Neural-network predictions for materials that may not exist (not calculations)

We ran ML-r²SCAN with HSE06's shift on non-crystalline Te₀.₇₅In₀.₁₃Sb₀.₁₂ (remark: a learned potential made the glass; this method failed a lab check) and found that its predicted optical gap E_opt from Tauc extrapolation is 0.64 eV. When LiFeWO₄Cl (space group P2₁/m) is calculated with ML-r²SCAN+U (remark: without LO-TO splitting), the highest-frequency Γ mode without LO–TO splitting is 959 cm^-1. When K₃LiSe₂ (space group Ibam) is calculated with ML-r²SCAN+rVV10, the m_e* is 0.32 m₀. We ran ML-r²SCAN+rVV10 on a film of orthorhombic Cu₃Al(001) on trigonal Rb₂PtC₂(10-10) (remark: this method failed a lab check) and found that its W_sep is 0.48 J/m2. When Mn on In's site in InGa2Te3 (space group C2/m) is calculated with an ML model of the study of a defect (r²SCAN+rVV10, against HSE06's band edges) (remark: further charges may be stable), the E_form (mid-gap Fermi level, growth conditions favoring the defect) is 0.43 eV. We ran an ML model of a dielectric-dependent hybrid + SOC on β-Al1.5In0.25Ga0.25O3/β-Al0.25In0.5Ga1.25O3 on β-Al1.25In0.25Ga0.5O3(001) (remark: this method failed a lab check) and found that its electron barrier from the first layer into the second layer is -1.10 eV. We ran ML-r²SCAN+rVV10 on non-crystalline Zr₀.₅Al₀.₄La₀.₁O₁.₇₅ (remark: a learned potential made the glass) and found that its Young's modulus E is 133 GPa. When cobalt replacing gallium (Co_Ga) in Ga₄AsP₃ (space group P-43m) is calculated with ML-HSE06 (remark: further charges may be stable), the transition level ε(0/-) measured from the VBM is 0.10 eV. When a (110) slab of Ru₂VO₂N₃ (space group Cmcm) is calculated with ML-r²SCAN, the surface energy per unit area is 1.16 J/m2. We ran ML-r²SCAN+rVV10 on AgSn₂As₃ (space group Cc) (remark: without LO-TO splitting) and found that its highest-frequency Γ mode without LO–TO splitting is 238 cm^-1. When NaBeH₃ (space group P2₁) is calculated with ML-r²SCAN, the enthalpy of formation is -0.25 eV per atom. When Na₃Zn₂CoF₉ (space group P-3m1) is calculated with ML-r²SCAN, the enthalpy of formation is -2.65 eV per atom. We ran ML-r²SCAN+D4 on the (041) surface of WSe5 (space group Cmcm) and found that its workfunction is 4.74 eV. When AgAu(OH)2 (space group P-1) is calculated with ML-r²SCAN+rVV10, the enthalpy of formation is -0.55 eV per atom. We ran ML-r²SCAN+rVV10 on amorphous La35Y31Sr24Ti10 oxide (remark: a learned potential made the glass) and found that its Young's modulus E is 79 GPa. We ran ML-r²SCAN+rVV10 on Ti₂In₃Cu₃Sb₂O₁₆ (space group P-1) and found that its shear modulus μ is 78 GPa. When a (01-18) slab of Pt₄TeSe₃ (space group R3m) is calculated with ML-r²SCAN, the workfunction is 5.10 eV. We ran ML-DD-RSH-CAM with spin-orbit coupling on NaCaO(OH) (space group P21) and found that its predicted energy gap is 7.44 eV. We ran ML-r²SCAN+U on Cu₂PbO₃ (space group C2/m) and found that its enthalpy of formation is -0.88 eV per atom. When Os(0001)/TeO₂(100) (paratellurite structure) is calculated with ML-r²SCAN+rVV10 with HSE06 band edges, the electron Schottky barrier is 2.25 eV. When BaCu₂S₃ (space group P2₁/m) is calculated with ML-r²SCAN, the Drude plasma frequency is 2.50 eV. We ran ML-r²SCAN+rVV10 on Al(001) on Al2SiO5(101) (andalusite structure) (remark: this method failed a lab check) and found that its W_sep is 0.73 J/m2. We ran ML-r²SCAN on In17Al15O48 (space group P-1) (at 300 K) and found that its isotopically pure κ_ph is 8.4 W/mK. We ran ML-r²SCAN+rVV10 with HSE06 band edges on monolayer GaTe on ZrSiSe (remark: this method failed a lab check) and found that its electron Schottky barrier is 1.33 eV. We ran ML-r²SCAN with hybrid band edges on the a-Y₂Zr₂O₇–4H-SiC interface (remark: a learned potential made the glass; this method failed a lab check) and found that its conduction-edge offset (barrier for electrons) is 0.23 eV. When a gallium-on-calcium antisite (Ga_Ca) in CaGa₄S₇ (space group Pmn2₁) (Δμ at the growth limit of lowest defect ΔH_f) is calculated with ML-r²SCAN with HSE06 band edges (remark: further charges may be stable), the formation energy with the Fermi level at midgap is 0.94 eV. We ran ML-r²SCAN on ScNi on CdS(10-10) and found that its interface energy E_int is -1.39 J/m2. We ran ML-r²SCAN on a dilute Cu solute in Ti (space group P6/mmm) and found that its enthalpy of dissolution of the solute from its elemental form is 0.43 eV. We ran ML-HSE06 on LiHCl₂ (space group R-3m) and found that its optical permittivity ε_opt is 2.66. We ran ML-r²SCAN+rVV10 on the (120) surface of CsBiWMoO8 (space group I-4) and found that its surface energy per unit area is 0.46 J/m2. When orthorhombic P₂O₅(100) on top of cubic SiC₂N₄(110), lattice match 2 is calculated with ML-r²SCAN+rVV10 with HSE06 band edges, the hole barrier from the film into the substrate is -3.35 eV. We ran ML-r²SCAN+U and HSE06 on Ce(HSrO₂)₃ (space group Pnma) and found that its optical permittivity ε_opt is 3.21.